Within ML-r2SCAN, Bi8Sc (I4/mmm) is found to have an absorptive part ε2 of the interband dielectric function averaged from 800 to 2500 nm of 65.8.
Within ML-r2SCAN, LaMgNi4 (F-43m) is found to have an absorptive part ε2 of the interband dielectric function averaged from 800 to 2500 nm of 49.8.
Within ML-r2SCAN, BaCaLa8Sn (I4_1/a) is found to have an absorptive part ε2 of the interband dielectric function averaged from 800 to 2500 nm of 53.2.
Within ML-r2SCAN, Al4Pd3PtSr2 (P-4m2) is found to have an absorptive part ε2 of the interband dielectric function averaged from 800 to 2500 nm of 42.4.